* Mg1 O1, N(O) center: ML-hybrid DFT (HSE06) (remark: further charges may be stable) transition level below conduction band (0/-1) 4.00 eV
* Ag2CdSnSe3Te (space group Cm), Ag vacancy: ML-hybrid DFT (HSE06) (remark: further charges may be stable) transition level below conduction band (0/-1) 0.54 eV
* In1 P1 (space group F-43m), Cd(In) center: ML-r2SCAN+rVV10 with HSE06 band edges (remark: further charges may be stable) transition level below conduction band (0/-1) 1.37 eV
* wurtz-stannite Ag2CdGeS4, N(S) center: ML-r2SCAN with HSE06 band edges (remark: further charges may be stable) transition level below conduction band (0/-1) 1.03 eV
* Ag2 Al1 B1 Se4 (space group I-4), V(Se) center: ML-r2SCAN with HSE06 band edges (remark: further charges may be stable) transition level below conduction band (0/-1) 0.59 eV
* Ge2TeSe (space group R3m), N on Te's site: ML-r2SCAN+rVV10 with HSE06 band edges (remark: further charges may be stable) transition level below conduction band (0/-1) 0.41 eV
* Ca2 O20 Si8 Th1 (space group I422), Nb(Th) center: ML-hybrid DFT (HSE06) (remark: further charges may be stable) transition level below conduction band (0/-1) 0.82 eV
* In1 Li1 Mo3 O8 (space group P3m1), H(i) center: ML-hybrid DFT (HSE06) (remark: further charges may be stable) transition level below conduction band (0/-1) 0.40 eV
* CsTlSc2S4 (space group P-6m2), Tl vacancy: ML-hybrid DFT (HSE06) (remark: further charges may be stable) transition level below conduction band (0/-1) 2.03 eV
* In2 Li3 Na1 Se6 (space group C2), V(Li) center: ML-hybrid DFT (HSE06) (remark: further charges may be stable) transition level below conduction band (0/-1) 1.76 eV
* NdAl7N8 (space group Cm), Co on Nd's site: ML-r2SCAN with HSE06 band edges (remark: further charges may be stable; 4f levels left out) transition level below conduction band (0/-1) 2.49 eV
* MgSiP2 (space group Pna21), Ga on Si's site: ML-r2SCAN with HSE06 band edges (remark: further charges may be stable) transition level below conduction band (0/-1) 2.33 eV
* Sr2GaNbO6 (space group I4/m), Ti on Nb's site: ML-r2SCAN with HSE06 band edges (remark: further charges may be stable) transition level below conduction band (0/-1) 4.09 eV
* YSc2N3 (space group P-3m1), Ni on Sc's site: ML-hybrid DFT (HSE06) (remark: further charges may be stable) transition level below conduction band (0/-1) 0.69 eV
* Mg3 Mo1 N4 (space group Pmn21), H(i) center: ML-DD-RSH-CAM (remark: further charges may be stable) transition level below conduction band (0/-1) 1.09 eV
* Ba1 Ca5 Te6 (space group C2/m), K(Ba) center: ML-r2SCAN+rVV10 with HSE06 band edges (remark: further charges may be stable) transition level below conduction band (0/-1) 2.22 eV